Q: What does ML-r2SCAN+rVV10 give for Fm-3m PbS(100) on P-43m Cu3TaS4(100), fit 2 (remark: this method failed a lab check)?
A: The work per unit area to separate the interface into two free surfaces is 0.8 J/m².